Surrogate-model predictions for real and hypothetical materials (not simulated directly).

ML-r²SCAN on a learned potential's paths run on ordered Ta0.5Nb0.5GaIr (Cm), migration of the Ga vacancy, path: the easiest finished: migration barrier = 1.26 eV
ML-r²SCAN on a learned potential's paths run on Co2SrO4 (I41/a), migration of the Sr vacancy, ion charge: 2, path: the easiest finished: migration barrier = 1.38 eV
ML-r²SCAN on a learned potential's paths run on Ta2SiC (P63/mmc), migration of the Ta vacancy, path: the easiest finished: migration barrier = 3.56 eV
ML-HSE06 on a learned potential's paths run on Si2BIr (I-42d), Ir hopping between interstitial positions, path: the easiest finished: migration barrier = 1.22 eV
ML-r²SCAN+rVV10 on a learned potential's paths run on CsC6O3YH2Cl2 (P-1), Cs migration by the interstitial mechanism, charge: 1, path: the easiest finished: migration barrier = 0.54 eV
ML-r²SCAN+rVV10 on a learned potential's paths run on In3BP4 (P-43m), In migration by the interstitial mechanism, charge: 3, path: the easiest finished: migration barrier = 0.82 eV
ML-r²SCAN+rVV10 on a learned potential's paths run on SrHfB2O6 (R-3c), B hopping between interstitial positions, ion charge: 1, path: the easiest finished: migration barrier = 0.88 eV
ML-HSE06 on a learned potential's paths run on B2O2S (Cm), migration of the O vacancy, ion charge: -2, path: the easiest finished: migration barrier = 1.10 eV